formula  space group  method  result
Rb2Os3O5Br7  C2/c  ML-r2SCAN meta-GGA  E_form -1.04 eV/atom
C12H10N2O  Pc  ML-r2SCAN+rVV10  shear modulus μ 5.6 GPa